# Output of a DFT surrogate for materials that may not exist

ML-HSE06 + SOC run on In0.25Ga0.75As0.4375P0.5625–silicon heterointerface on Si(001) (remark: this method failed a lab check) finished: hole barrier from the first layer into the second = 0.32 eV
ML-r2SCAN with HSE06 band edges run on ZrCr2 on top of silicon(110) (remark: this method failed a lab check) finished: electron barrier = 0.37 eV
ML-r2SCAN run on MgBe3Ge2N4O2 in P21 finished: electronic permittivity by r2SCAN = 4.12
ML-r2SCAN run on Ac2CaO6 in P42/mnm finished: formation energy = -2.70 eV/atom
ML-r2SCAN+rVV10 run on ordered SnSe0.75S0.25 in P-1 (remark: without LO-TO splitting) finished: highest zone-center phonon frequency = 239 cm-1
ML-r2SCAN+rVV10 with HSE06 band edges run on vanadium nitride (100) contact to monolayer zirconium triselenide (remark: this method failed a lab check) finished: electron barrier = 0.36 eV
ML-r2SCAN run on InAsO4 in I41/amd finished: mean lattice thermal conductivity with one isotope of each element at 300 K by the Boltzmann equation in r2SCAN = 7.5 W/(m K)
ML-r2SCAN run on CsLiTeO4 in I-4, (100) surface plane finished: ionization energy = 7.07 eV
ML-r2SCAN+rVV10 run on RbKPtS2 in Imm2 finished: hole mass = 1.42 m_e
ML-r2SCAN run on Cr in Pd at 700 K finished: free energy of segregation to grain boundaries = -0.06 eV
ML-r2SCANh run on Cd3CoTe14Ir6 in P-4 (remark: without LO-TO splitting) finished: highest zone-center phonon frequency = 219 cm-1
ML-r2SCAN run on Mg2OsCu3 in R-3m finished: estimated band gap = 0.00 eV
ML-r2SCAN run on Na in Ag at 900 K finished: free energy of segregation to grain boundaries = -0.23 eV
ML-r2SCAN run on Al4V2Zn2O13 in C2/c, at 300 K finished: isotopically pure lattice thermal conductivity = 4.7 W/(m K)
ML-r2SCAN+rVV10 with HSE06 band edges run on Pm-3m FeCo(110) on P-3m1 La2O2Se(0001) (remark: this method failed a lab check) finished: electron barrier = 1.21 eV
ML-r2SCAN+U run on B4MoWO12 in Pc finished: shear modulus = 28.3 GPa
ML-HSE06 + SOC run on AlxGa1−xN (x = 0.1875)–In0.0625Al0.4375Ga0.5N heterointerface on GaN(10−10) (remark: this method failed a lab check) finished: hole barrier from the first layer into the second = 0.09 eV
ML-r2SCAN+U and HSE06 run on NaLiZn(PO4)F in P21/c finished: electronic permittivity = 2.31
ML-HSE06 run on non-crystalline Mg22Si16.7Ti2O59.3 (remark: a learned potential made the glass) finished: estimated gap with tail states = 4.82 eV
ML-HSE06 + SOC run on Al0.375Ga0.625As0.75P0.25–aluminum arsenide heterointerface on GaAs(001) (remark: this method failed a lab check) finished: electron barrier from the first layer into the second = -0.21 eV
ML-r2SCAN with HSE06's shift run on amorphous Mo81Al11Hf8 oxynitride with 20% N (remark: a learned potential made the glass; this method failed a lab check) finished: estimated Tauc gap = 3.40 eV
ML-r2SCAN+rVV10 run on TeO3 in P21/c, (001) surface finished: surface energy = 1.26 J/m2
ML-r2SCAN run on non-crystalline Mg20.3Al13.6Si8.5O57.6 (remark: a learned potential made the glass) finished: estimated gap with tail states = 3.95 eV
ML-r2SCAN run on CsRbLiBiF6 in I4/m finished: electronic permittivity by r2SCAN = 2.43